According to ML-DFT (r2SCAN), Ca2 La1 Mg1 [P4mm, no. 99] has a worst-axis resistivity scaling figure of merit ρ0 × λ of 58 ×10⁻¹⁶ Ω m². According to ML-DFT (r2SCAN), Au2 V3 [I4/mmm, no. 139] has a worst-axis resistivity scaling figure of merit ρ0 × λ of 30.1 ×10⁻¹⁶ Ω m².